Estimates for ideal, clean interfaces

surrogate r²SCAN+rVV10 predicts that γ-Ni (100) grown on cubic LaN (100) (remark: this method failed a lab check: work of separation) has a work of separation of 1.9 J/m². surrogate r²SCAN+rVV10 predicts that the In (101)–Sr-terminated SrHfO3 (101) interface (remark: this method failed a lab check: a work of adhesion's change between two substrates) has a work of separation of 0.71 J/m². surrogate r²SCAN+rVV10 predicts that Fe2P-type Pd2Si (11-21) grown on trigonal BaMg2Bi2 (0001) (remark: this method failed a lab check: work of separation) has a work of separation of 1.39 J/m². surrogate r²SCAN+rVV10 predicts that cubic HfC (100) grown on cubic TbHg (110) has a work of separation of 2.09 J/m². surrogate r²SCAN+rVV10 predicts that I4/m Nb5Se4(110) on Pm-3m LaCd(100) has a work of separation of 1.77 J/m². surrogate r²SCAN+rVV10 predicts that cubic LuMg (110) grown on cubic Sc3InN (110) has a work of separation of 1.9 J/m². surrogate r²SCAN+rVV10 gives cubic Ir (111) grown on tetragonal Ta2B (001) a work of separation of 6.19 J/m². surrogate r²SCAN+rVV10 gives face-centered cubic Rh (111) grown on M-NdNbO4 (010) (remark: this method failed a lab check: work of separation) a work of separation of 1.24 J/m².